# Values estimated by a neural network for possibly hypothetical materials

When amorphous SiO$_{2}$/HfO$_{2}$ with a mixed-oxide dipole layer (75% Yb, 25% Ra) is calculated with ML-r²SCAN (remark: a learned potential made the glass; this method failed a lab check; the HfO2 is largely crystalline), the threshold shift is -0.57 V.
When MgInAgC in P6$_{3}$/mmc, #194 is calculated with ML-r²SCAN, the plasma energy in r2SCAN is 5.3 eV.